Machine-learning estimates for known or invented materials (not calculations).

a-HfO₂-Al₂O₃-In₂O₃ (20.9 mol% Al₂O₃ and 14.2 mol% In₂O₃, balance HfO₂) by ML-r2SCAN+rVV10 (remark: a learned potential made the glass) => dens. 7.32 g/cc
a-SiO₂-CaO-B₂O₃ (35.9 mol% CaO and 2.6 mol% B₂O₃, balance SiO₂) by ML-r2SCAN+rVV10 (remark: a learned potential made the glass) => dens. 2.63 g/cc
a-Ge₃₅Sb₂₂Te₄₃ by ML-r2SCAN+rVV10 (remark: a learned potential made the glass) => dens. 5.68 g/cc
a-SiO₂-Al₂O₃-SrO (29.1 mol% SrO and 21.2 mol% Al₂O₃, balance SiO₂) by ML-r2SCAN+rVV10 (remark: a learned potential made the glass) => dens. 3.08 g/cc